Within ML-r2SCAN, SrMg3Si4O12 [C2, no. 5] is found to have a mh* of 7.8 m_e.
Within an ML model of the study of a defect (r²SCAN, against HSE06's band edges), H at an interstitial site in NaLi3B4C4 [P-3m1, no. 164] (remark: further charges may be stable) is found to have a defect formation energy E_f (EF at midgap, most favorable chemical potentials) of 1.64 eV.
amorphous Co–Al–Ga–Zr alloy (54 at.% Co, 19 at.% Al, 14 at.% Ga and 13 at.% Zr) was studied in ML-r2SCAN (remark: a learned potential made the glass), where its density equals 7.24 g/cm3.
Sc5In6 [Cmmm] was studied in ML-r2SCAN, where its estimated bandgap energy equals 0.00 eV.
a-Si–Se–S (31 at.% Si, 37 at.% Se and 32 at.% S) was studied in ML-r²SCAN with HSE06's shift (remark: a learned potential made the glass; this method failed a lab check), where its estimated Tauc gap equals 2.85 eV.
Within ML-r²SCAN, quasi-harmonic to first order, NaLiMgCl4 [Imma, no. 74] is found to have a mean linear thermal expansion coefficient at 300 K from r2SCAN of 28.9 10⁻⁶/K.
Fe10Te6Se4O45 [Fddd, no. 70] was studied in ML-r²SCAN+U, where its formation energy per atom equals -1.25 eV atom⁻¹.
P6422 TaSi2(0001) on Pnma Sb2Se3(100) was studied in ML-r²SCAN+rVV10 (remark: this method failed a lab check), where its work of separation W_sep equals 1.25 J/m².